Neural-network predictions for real and hypothetical materials.

[ML-DFT-r2SCAN] tetragonal BeGe2O7Sr2 [P-42_1m]: largest longitudinal e = 0.15 C/m²
[ML-r2SCAN with spin–orbit coupling] trigonal BiNp2Se9Tl6 [P-3c1]: conduction spin splitting = 0.0 meV
[ML-DFT-r2SCAN] tetragonal LaSc2Y2 [P4/m]: absorption of a small sphere in water (400 to 700 nm) = 19.8 μm²/μm³
[ML-DFT-r2SCAN] tetragonal BiPt2Ru5 [I4/mcm]: sunlight absorbed by an opaque piece = 26.9 %
[ML-DFT-r2SCAN] orthorhombic Ca2CuSr3 [Immm]: absorption of a small sphere in water (400 to 700 nm) = 65.0 μm²/μm³
[ML-DFT-r2SCAN] W5InB18 [P3m1]: states at Fermi level = 0.152 per eV per atom
[ML-DFT-r2SCAN] orthorhombic sodium aurate [Pna2_1]: size of hydrostatic d = 2.16 pC/N
[ML-DFT-r2SCAN] tetragonal Na2O2Sn3Y4 [P-42m]: rms Fermi velocity = 3.98 ×10⁵ m/s
[ML-r2SCAN+U] rhombohedral Co2MnO6W [R3]: log moment slope with log volume = 0.16
[ML-DFT-r2SCAN] trigonal Cu11Ir2Pd4Rh5 [P3m1]: unscreened plasma energy of free electrons = 4.80 eV
[ML-DFT-r2SCAN] orthorhombic Ba2CuZn3 [Fmmm]: states at the Fermi level = 0.685 per eV per atom
[ML-DFT-r2SCAN] orthorhombic AsAu3Sn2 [Cmcm]: resistivity times mean free path along best axis = 12.6 ×10⁻¹⁶ Ω m²